Neural-network predictions for possibly hypothetical materials:

ML-r2SCAN+U, with HSE06's ε∞ gives Nd₃Co₂AuO₉ (space group P2₁/c, No. 14) a static dielectric constant κ of 20.1. ML-HSE06 with spin–orbit coupling predicts that the ZnS–HgₓMg₁₋ₓSe (x = 0.5) heterointerface, strained to Zn₀.₈₁₂₅Cd₀.₁₈₇₅S (110) (remark: this method failed a lab check) has a band offset VBM(ZnS) − VBM(Hg₀.₅Mg₀.₅Se) of -0.94 eV.